Estimates for ideal, clean interfaces

| Formula | Theory | Work of separation [J/m²] |
|---|---|---|
| Pm-3m ScAl3(111) on P63/mmc Pt2B(0001) | ML-r2SCAN+rVV10 | 4.4 |
| Fm-3m CaO(100) on P-3m1 MgAl2C2(0001) | ML-r2SCAN+rVV10 | 0.8 |